| Compound | Space group | Functional | Static ε_r |
|---|---|---|---|
| strontium lanthanum indium oxide (Sr6La2In4O15) | Cc | ML-r2SCAN | 22 |
| iron hafnium tantalum oxide (FeHf2TaO8) | P2_1 | ML-r²SCAN+U, with PBEsol+U's ε∞ | 31 |
| HgHP | Pna2_1 | ML-r²SCANh | 13 |
| nickel molybdenum oxide (Ni3MoO6) | R3 | ML-r²SCAN+U, with HSE06's ε∞ | 17 |
| W3HfSe4S4 | P-6m2 | ML-r²SCAN and r²SCAN+rVV10 | 12 |
| strontium lanthanum zinc oxide (SrLa2ZnO5) | I4/mcm | ML-r2SCAN | 34 |
| magnesium chromium fluoride (MgCrF5) | Pmm2 | ML-r²SCAN+U and HSE06 | 5.4 |
| CaBeZnCdSe4 | P-4m2 | ML-r²SCAN and r²SCAN+rVV10 | 9 |